At the ML-r²SCAN level, AuPtPdZn6Mg6Sr3 [P3] shows a ΔE_f of -0.39 eV atom⁻¹. At the ML-r2SCAN+rVV10 level, Tl3Ti3SrRb9Br26 [Ccce] shows a conduction-band effective mass of 9.9 m_0.